Note: every value here is a machine-learned estimate of the named method's result; none was calculated or measured. Some random noise has been added.

The predicted complex binding energy for neutral defects (energy released on pairing) for a Ru–W defect pair (Ru_i–W_i) in α-quartz GeO2, using surrogate HSE06, is 2.41 eV.
Question: For a nearest-neighbor Br_C–Hf_i pair in 3C-SiC, what is the Eb (neutral pair from neutral constituents, positive means attraction) in surrogate HSE06? Answer: about -0.31 eV.
Within the surrogate HSE06 approximation, the association energy for neutral pair from neutral constituents (positive means attraction) for the complex formed by cobalt replacing boron and a tungsten interstitial defect in zincblende boron nitride takes the value about 2.2 eV.
Checked the surrogate HSE06 binding energy of the complex (isolated defects minus complex) for neutral pair from neutral constituents for P on O's site next to interstitial Zn in ceria (CeO2) (Fm-3m) and got 2.5 eV.
In the surrogate HSE06 description of O-site H next to Ti-site P in rutile titanium dioxide (P42/mnm), the complex binding energy for neutral pair from neutral constituents (energy cost of separating the pair) is about 2.0 eV.
For the pairing energy for neutral defects (> 0 is attractive) for the complex formed by a B interstitial defect and Bi substituting for O in zircon (ZrSiO₄), the surrogate HSE06 value is 2.4 eV.
With surrogate HSE06, the pairing energy for neutral pair from neutral constituents (energy cost of separating the pair) for As on the O site adjacent to As on the Ti site (As_O–As_Ti) in anatase TiO₂ is 2.77 eV.
The surrogate HSE06 result for the pairing energy (isolated defects minus complex) for neutral pair from neutral constituents of the Ga_Zn–Ru_i complex in zinc-blende ZnS is about 0.6 eV.
The value we adopt for the surrogate HSE06 pair binding energy (neutral charge states, negative if unbound) of the first-neighbour pair formed by the P_Te substitutional defect and F substituting for Mo in ML MoTe₂ is about 2.23 eV.
